Surrogate-model predictions

* Cu2O (Pn-3m), N on O's site next to interstitial C: ML-estimated HSE06 (remark: shallow levels aren't counted) transition level above valence band (0/-1) 1.69 eV
* rutile GeO2, complex of barium at a germanium site and selenium replacing an oxygen atom: ML-predicted HSE06 binding energy of the 0 complex 1.81 eV
* θ-Al2O3 (C2/m), interstitial Na and Mg occupying one Al site on neighbouring sites: ML-HSE06 (remark: shallow levels aren't counted) location of ε(+1/0) above the valence band edge 0.15 eV
* diamond-cubic Ge (Fd-3m), one Ti atom in place of a host Ge atom as a nearest neighbour of the Ba_Ge substitutional defect: ML-predicted HSE06 (remark: shallow levels aren't counted) transition level above valence band (+1/0) 0.12 eV
* wurtzite GaN, interstitial F next to interstitial Ga: ML-estimated HSE06 (remark: shallow levels aren't counted) transition level below conduction band (+2/0) 0.63 eV
* HfO2 (P21/c), Cd migration by the vacancy mechanism, monoclinic, on Hf's site, paired with a vacancy of Hf, charge -6: ML-predicted r2SCAN hopping barrier for long-range diffusion 2.34 eV
* LaAlO3 (R-3c), interstitially diffusing Br carrying total charge +1, rhombohedral: estimated r2SCAN hopping barrier for long-range diffusion 1.63 eV
* Si, Te at a substitutional site complexed with an interstitial vanadium atom: surrogate hybrid DFT (HSE06) (remark: shallow levels aren't counted) transition level ε(+1/+2) measured from the VBM 0.3 eV
* rutile SnO2, Na at a site normally held by Sn immediately neighbouring a single Zn atom replacing Sn: ML-predicted HSE06 binding energy in the neutral charge state 1.76 eV
* wurtzite beryllia (P6_3mc, hexagonal), calcium-for-beryllium substitution neighboring vanadium in an interstitial position: ML-predicted HSE06 pair binding energy (Ca_{Be}^0 + vanadium_{i}^+ -> (Ca_{Be}-vanadium_{i})^+, isolated defects minus complex) 0.53 eV
* ZrO2, Be on Zr moving with a neighbouring V_Zr carrying total charge -6, monoclinic: estimated r2SCAN diffusion barrier 1.86 eV
* 4H-SiC, interstitial Fe next to interstitial O: estimated HSE06 (remark: shallow levels aren't counted) +2/+1 ionization level above the VBM 0.55 eV
* zinc-blende ZnSe, Ti at a Zn site beside P on the Zn site: ML-estimated HSE06 binding energy associated with P_Zn(+1) + Ti_Zn(+1) → P_Zn–Ti_Zn(+2) -0.13 eV
* wurtzite AlN, extra Cr atom between lattice sites adjacent to a single Mg atom replacing Al: ML-HSE06 binding energy of the pair in charge state +2 1.73 eV
* ZnTe (F-43m), Sb hopping via vacancies, zinc-blende, on Zn's site, paired with a vacancy of Zn, charge +1: ML-estimated r2SCAN migration energy 1.65 eV
* wurtzite ZnO, Na_Zn-Nb_Zn complex: ML-HSE06 (remark: shallow levels aren't counted) transition level for +2/+1 relative to the VBM 1.95 eV
* rock-salt MgO, aluminum atom occupying a magnesium site paired with a C_i interstitial: ML-estimated HSE06 binding energy at E_F = mid-gap 0.27 eV
* β-Ga2O3 (C2/m), F on O's site next to interstitial Ga: ML-estimated HSE06 binding energy (positive if they attract) (F_O(+1) + Ga_i(+1) → F_O–Ga_i(+2)) -0.11 eV
* zinc-blende GaAs (F-43m), complex of substitutional potassium on the gallium sublattice and magnesium replacing a gallium atom: surrogate HSE06 (remark: shallow levels aren't counted) thermodynamic charge transition level (0/-1) from the valence band 0.21 eV
* 2H-WSe2, Mg on W's site next to P on W's site: ML-predicted HSE06 (remark: shallow levels aren't counted) ε(+1/0) referenced to the valence band edge 0.09 eV
* α-quartz SiO2, complex of germanium replacing a silicon atom and interstitial lithium: estimated HSE06 binding energy of the pair in charge state +1 0.02 eV
* In2O3 (Ia-3), Te on interstitial sites with charge +2, bixbyite: estimated HSE06 migration barrier 1.3 eV
* HfZrO4 (Pc), Na atom occupying a Hf site beside La in place of one Zr atom, an ordered alloy: estimated HSE06 (remark: shallow levels aren't counted) transition level for -2/-4 relative to the VBM 1.84 eV
* zircon, ZrSiO4, In_i(+3): surrogate r2SCAN energy barrier for diffusion (excluding formation) 0.37 eV